Machine-learning estimates, not calculations

{"compound": "2H-tungsten(IV) selenide", "system": "defect pair of a tungsten monovacancy and lithium replacing tungsten", "method": "ML-predicted HSE", "remark": "shallow levels aren't counted", "(-1/-2) CTL above the VBM [eV]": 0.88}
{"compound": "theta-aluminum(III) oxide", "system": "defect pair of a manganese interstitial defect and carbon replacing oxygen", "method": "ML-predicted HSE", "remark": "shallow levels aren't counted", "(0/-1) CTL above the VBM [eV]": 4.93}
{"compound": "calcium difluoride", "space_group": "Fm-3m", "system": "defect pair of niobium replacing calcium and silver replacing calcium", "method": "estimated HSE", "remark": "shallow levels aren't counted", "(+2/+1) CTL above the VBM [eV]": 3.57}
{"compound": "ceria (CeO2)", "space_group": "Fm-3m", "system": "Si on Ce's site next to interstitial H", "method": "ML-HSE", "remark": "shallow levels aren't counted", "(+2/+1) CTL above the VBM [eV]": 0.59}
{"compound": "red copper oxide", "space_group": "Pn-3m", "system": "defect pair of indium replacing copper and aluminum replacing copper", "method": "estimated HSE", "remark": "shallow levels aren't counted", "(+1/0) CTL above the VBM [eV]": 1.4}
{"compound": "β-gallium sesquioxide", "space_group": "C2/m", "system": "defect pair of sulfur replacing oxygen and phosphorus replacing oxygen", "method": "estimated HSE", "remark": "shallow levels aren't counted", "(+1/-1) CTL above the VBM [eV]": 2.97}
{"compound": "cubic boron monoarsenide", "system": "defect pair of a lithium interstitial defect and strontium replacing boron", "method": "estimated HSE", "remark": "shallow levels aren't counted", "(+2/+1) CTL above the VBM [eV]": 0.11}
{"compound": "rutile SnO2", "space_group": "P42/mnm", "system": "N on O's site next to interstitial F", "method": "ML-HSE", "remark": "shallow levels aren't counted", "(+2/+1) CTL above the VBM [eV]": 1.11}